# Properties predicted by machine learning for known or invented materials (not calculations)

Q: What does ML-r²SCAN+U and PBEsol+U give for V3NpO10 (P-1)?
A: The optical permittivity ε_opt is 6.92.

Task: estimate the ML-r²SCAN+U result for Na4Fe3Ge3O15 (Cm).
Answer: formation energy -1.63 eV atom⁻¹

Q: What does ML-r²SCAN+rVV10 give for C4H12GaLi (P21/c)?
A: The hole effective mass mp* is 10.9 m₀.

Task: estimate the ML-r²SCAN+rVV10 result for the Ta5B6(010) [Cmmm]/zinc monoantimonide (010) [Pbca] interface (remark: this method failed a lab check).
Answer: work of separation 2.16 J/m2

Q: What does ML-r²SCAN+rVV10 give for R-3c Zr3O(0001) on R-3c Al2O3(0001) (remark: this method failed a lab check)?
A: The work of separation is 2.28 J/m2.

Q: What does ML-r²SCAN+rVV10 give for non-crystalline Ge–Te–S (6 at.% Ge, 82 at.% Te and 12 at.% S) (remark: a learned potential made the glass)?
A: The formation energy is 0.09 eV atom⁻¹.

Q: What does ML-r2SCAN give for CuPtTb2 (P-3m1)?
A: The intrinsic resistivity at 300 K is 25.5 μΩ cm.

Task: estimate the ML-r²SCAN with HSE06 band edges result for Au3Cu on Ge(110) (remark: this method failed a lab check).
Answer: Ec − EF at the interface 0.64 eV